Surrogate-model predictions

Calculations on Fm-3m La(100) on P63/m Si3N4(10-10) with ML-r2SCAN+rVV10 (remark: this method failed a lab check: work of separation) yield a work of separation of 3.09 J/m².
Calculations on the PtSn(10-10)/Co2MnGa(110) interface with ML-r2SCAN+rVV10 yield a work of separation of 2.68 J/m².
Calculations on the MgAu(110)/Ba3V2O8(01-12) interface with ML-r2SCAN+rVV10 (remark: this method failed a lab check: work of separation) yield a work of separation of 0.93 J/m².
With ML-r2SCAN+rVV10, we obtain for P213 PdGa(100) on P63/mmc V2AlC(0001) a work of separation of 3.81 J/m².
Calculations on Pa-3 PdAs2(111) on Im-3m Ta(110) with ML-r2SCAN+rVV10 yield a work of separation of 3.71 J/m².
With ML-r2SCAN+rVV10, we obtain for the Fe(100)/NaHoS2(10-14) interface (remark: this method failed a lab check: work of separation) a work of separation of 1.55 J/m².
With ML-r2SCAN+rVV10, we obtain for the PaN(100)/K2PtS2(001) interface (remark: this method failed a lab check: work of separation) a work of separation of 0.83 J/m².
With ML-r2SCAN+rVV10, we obtain for the Ru4Si3(001)/HfW2(100) interface a work of separation of 5.26 J/m².